Machine-learning estimates, not calculations

compound  theory  remark  work of separation [J m-2]
Sr(001) on HfO2(001) (baddeleyite structure)  surrogate r²SCAN+rVV10  this method failed a lab check: a work of adhesion's change between two substrates  1.44